Estimates, from a fitted model

# ML-estimated dielectric constant
Cu2LaSbO6 = 15
LiNO2 = 5.8
FePO3 = 7.8
Pb0.98Sn0.02Te = 400
La2CeVSbO9 = 20
Ba2GaSb0.98Se0.02La0.036O6.054 (Fm-3m) = 17
CuFeHo2O5 = 17
holmium thiophosphate (HoPS4) = 10
F = 2.8
NaF0.92H0.08 = 5.4
Hf6Ti2WO19 = 31
Nb2O2(Se2O5)(SeO3)2 = 23
Rb2MgHfO4 = 11
Co0.7Ni0.3O = 13
Sn2ZnBa2O7 = 14
V4Nb8Rb4SiO34 = 28
Pb3CoNb2O9 (No. 164) = 61
HfBeO3 (No. 148) = 16
Co3Na5K4O9 = 9
Hf6K2Ba9SeO25 = 24
BaTa2O6 = 51
NbTiTbO6 = 28
CaSnGeO5 = 15
ZrTiCuS5 = 31